The numbers that follow are not calculations or measurements: all are machine-learned estimates of what the specified method would give. Some random noise has been added.

Turning to the complex formed by silver on the boron site and bismuth on the boron site in zinc-blende boron nitride, the ML-DFT-HSE06 E_bind for neutral defects (> 0 is attractive) amounts to 3.9 eV.
We consider interstitial Mn next to interstitial Ni in α-Al2O3 (R-3c), for which the ML-DFT-HSE06 binding energy (positive if they attract) (between neutral defects) is 0.7 eV.
The ML-DFT-HSE06 data give the association energy for neutral pair from neutral constituents (positive = bound) for a nearest-neighbor Cl_i–Hf_Ti pair in tetragonal strontium titanate (I4/mcm, tetragonal) as 1.07 eV.
For a pair made of a fluorine substitutional on nitrogen and a carbon interstitial defect (F(N)–C(i)) in h-BN (P63/mmc, #194), the Eb (> 0 is attractive) for neutral defects expected from ML-DFT-HSE06 is 7.57 eV.
For the complex formed by a Cr-on-Sn substitution and a Ta-on-Sn substitution in α-SnO, we find the ML-DFT-HSE06 association energy for neutral defects (positive means attraction) to be about 0.4 eV.
[ML-DFT-HSE06] The binding energy (neutral defects, energy cost of separating the pair) for C on S's site next to Sb on S's site in zinc-blende ZnS (F-43m) is about 1.5 eV.
When a defect pair of an O vacancy defect and an interstitial Mn atom (v(O)–Mn(i)) in cubic MgO (Fm-3m) is treated with ML-DFT-HSE06, the binding energy E_b (neutral defects, positive if bound) is 3.8 eV.
If ML-DFT-HSE06 is used for the Mo–Mo complex (Mo$_{\mathrm{i}}$–Mo$_{\mathrm{i}}$) in bixbyite indium oxide, the resulting binding energy of the complex for neutral defects (positive if bound) is about 1.5 eV.
